1. orthorhombic Ba$_2$MgP$_2$ (Cmc2$_1$, #36): ML-r²SCAN maximum effective transverse piezoelectric stress constant of a clamped thin film 0.5 C/m²
2. monoclinic Nb$_2$AgAs (P2$_1$/m, #11): ML-r²SCAN largest intraband plasma frequency 2.9 eV
3. C12H14N4NiO6 (P-1): ML-r2SCAN+rVV10 shifted to the HSE06 gap Abbe value 28
4. triclinic Sr$_4$Ca$_{14}$Si$_{16}$B$_9$ (P$\bar{1}$, #2): ML-r²SCAN S-wave velocity V$_S$ 4.0 km s⁻¹
5. orthorhombic V$_2$CdGeO$_4$ (Pmn2$_1$, #31): ML-r²SCAN maximum shear piezoelectric charge constant 18 pC/N
6. GaAs0.375Sb0.625/Al0.6875Ga0.3125As0.625Sb0.375 on AlAs0.3125Sb0.6875(110): ML-HSE06+SOC estimated E$_g$(Al$_{0.6875}$Ga$_{0.3125}$As$_{0.625}$Sb$_{0.375}$) 1.3 eV
7. orthorhombic AgCoTiO$_4$ (Imma, #74): ML-r2SCAN+U atomic volume 11 Å³/atom
8. monoclinic LaCr$_9$Mg$_3$ (C2/m, #12): ML-r²SCAN total DOS at the Fermi energy 0.41 per eV per atom
9. YScAgZn (F-43m): ML-r²SCAN imaginary permittivity ε″ at 633 nm 10
10. orthorhombic YCu$_5$Sn (Pnma, #62): ML-r²SCAN S-wave velocity V$_S$ 2.5 km s⁻¹
11. monoclinic MgCr$_2$Ge$_4$O$_{12}$ (C2, #5), at 300 K: ML-r2SCAN+U median group speed of heat-conducting phonon modes 3.3 km s⁻¹
12. monoclinic Ti$_3$NiGe$_3$ (C2/m, #12): ML-r²SCAN real permittivity ε′ at 633 nm 4